compound; space group; method; formation energy [eV atom⁻¹]
Nd2AsS; R-3m; ML-r2SCAN+rVV10; -2.11
B2BiMnO6; Cmc21; ML-HSE06 hybrid DFT; -2.02
TaMoReS₆; #1; ML-r2SCAN+rVV10; -1.01
Zr8B11; Cmcm; ML-r2SCAN meta-GGA; -0.93
Li2SiN2; R3; ML-r2SCAN meta-GGA; -1.06
Sr₅La₃Cu₃Pd₂N₈; #225; ML-r2SCAN meta-GGA; -0.84
AgV2S4; C2/m; ML-HSE06+D3; -0.89
V3P2S; P63/mmc; ML-r2SCAN meta-GGA; -0.99